Approximate values from a learned model for possibly hypothetical materials (not first-principles results)

At the ML-DFT-r2SCAN level, Mo6Co5Si2 (C2/m) shows an estimated band gap of 0.00 eV.